Output of a DFT surrogate for materials that may not exist

With ML-DFT (r2SCAN), we obtain for Zr$_{3}$BeCo$_{8}$B$_{11}$ [P$\bar{3}$1m, trigonal] a widest phonon gap of 93 cm-1.
With ML-DFT (r2SCAN), we obtain for La$_{2}$MgZrC [P4/mmm, tetragonal] a mean sound speed of 3.03 km/s.
Calculations on Ti$_{2}$ZnAl$_{6}$ [C2/m, monoclinic] with ML-DFT (r2SCAN) yield a mean interband ε2 from 800 to 2500 nm of 41.3.
With ML-DFT (r2SCAN), we obtain for Ni$_{7}$InP$_{2}$ [I4/mmm, tetragonal] a hydrostatic bulk modulus of 195 GPa.